Machine-learning estimates, not calculations

hexagonal La2O3 (space group P-3m1), complex of one Re atom in place of a host La atom and substitutional Si on the La site at nearest-neighbour separation
functional: surrogate HSE06
remark: shallow levels aren't counted
ε(+5/+4) referenced to the valence band edge: 1.62 eV

θ-Al2O3, F_i defect in the first coordination shell of Ge on the Al sublattice
functional: ML-estimated HSE06
binding energy for all-neutral constituents: 4.74 eV

rutile SnO2, N_O-Cl_i complex
functional: ML-estimated HSE06
remark: shallow levels aren't counted
thermodynamic charge transition level (+1/0) from the valence band: 1.64 eV

2H-WSe2 (space group P63/mmc), one Ga atom in place of a host W atom as a nearest neighbour of one Sc atom in place of a host W atom
functional: ML-estimated HSE06
binding energy, neutral complex from neutral partners: 0.87 eV

monoclinic HfO2, Se on O's site next to a vacancy of Hf
functional: ML-HSE06
fixed-charge binding energy for Se_O(0) + v_Hf(0) → Se_O–v_Hf(0): 5.86 eV

Ge (space group Fd-3m), migration of interstitial Ta, diamond-cubic, charge +1
functional: ML-r2SCAN
migration barrier: 1.39 eV

rutile GeO2 (space group P42/mnm), Cu replacing a Ge atom next to a Ni_Ge substitution
functional: ML-HSE06
binding energy (positive if they attract) (Fermi level at mid-gap): 0.13 eV

sphalerite (ZnS), interstitial H next to La on the Zn sublattice
functional: ML-predicted HSE06
Fermi-level-dependent binding energy at the valence band's top: -0.2 eV